{"formula": "Ca2AgAuO4", "sg": "Cmce", "xc": "ML-DFT (r2SCAN)", "average electron effective mass [mₑ]": 1.10}
{"formula": "ScTiCoRh", "sg": "P4mm", "case": "(001)-oriented surface", "xc": "ML-DFT (r2SCAN)", "surface energy γ [J m-2]": 2.07}
{"formula": "ScCrN2", "sg": "R-3m", "case": "N vacancy", "xc": "ML-r²SCAN with HSE06 band edges", "remark": "further charges may be stable", "(0/-1) charge transition level above the VBM [eV]": 2.04}
{"formula": "γ-dimagnesium silicate", "case": "Li-on-Mg substitution", "xc": "ML-r²SCAN with HSE06 band edges", "remark": "further charges may be stable", "(0/-1) charge transition level above the VBM [eV]": 1.80}